Estimated by a model fitted to DFT

Cu2CdSnTe4(001) (I-42m) with a Mg3Sb2(01-11) (P-3m1) overlayer
functional: ML-r2SCAN+rVV10
work of separation: 0.32 J/m²

Th(100) (Fm-3m) with a Ti5Te4(100) (I4/m) overlayer
functional: ML-r2SCAN+rVV10
work of separation: 1.31 J/m²

R-3c TeO3(01-12) on P4/mmm K2PdCl4(001)
functional: ML-r2SCAN+rVV10
work of separation: 0.57 J/m²

P63/mmc Zr(10-10) on Pcca BiGaO3(100)
functional: ML-r2SCAN+rVV10
remark: this method failed a lab check: work of separation
work of separation: 4.59 J/m²

P6422 TaSi2(0001) on Pm-3m ScAl3(110)
functional: ML-r2SCAN+rVV10
work of separation: 3.1 J/m²

TiB(101) (Pnma) with a Tc(10-11) (P6_3/mmc) overlayer
functional: ML-r2SCAN+rVV10
work of separation: 5.06 J/m²

TbNiSb(110) (F-43m) with a TiO2(110) (P4_2/mnm) overlayer
functional: ML-r2SCAN+rVV10
work of separation: 1.7 J/m²

Pm-3m VTc(110) on P63/mmc Zr2InN(0001)
functional: ML-r2SCAN+rVV10
work of separation: 4.76 J/m²

ZrNi3(10-10) (P6_3/mmc) with a PdGe(101) (Pnma) overlayer
functional: ML-r2SCAN+rVV10
work of separation: 3.36 J/m²

K2Se(111) (Fm-3m) with an Y2BiO2(001) (I4/mmm) overlayer
functional: ML-r2SCAN+rVV10
remark: this method failed a lab check: work of separation
work of separation: 0.32 J/m²

BaPdS2(110) (Cmcm) with a MnAs(10-10) (P6_3/mmc) overlayer
functional: ML-r2SCAN+rVV10
remark: this method failed a lab check: work of separation
work of separation: 0.64 J/m²

CaZnF4(001) (I4_1/a) with a Cs(110) (Im-3m) overlayer
functional: ML-r2SCAN+rVV10
remark: this method failed a lab check: work of separation
work of separation: 0.51 J/m²